These calculated values have been blurred a little, so none is exact

ordered ferroelectric hafnium zirconate (space group Pc, monoclinic), Mg interstitial migration, 2+ charge state
functional: approximate r²SCAN
migration barrier along [1 0 0]: 2.56 eV